Calculated results with some random noise added

| Crystal | Case | Method | Binding energy of the complex (neutral defects, > 0 is attractive) [eV] |
|---|---|---|---|
| monoclinic HfO2 | W_Hf–O_i center | approximate HSE06 | 2.74 |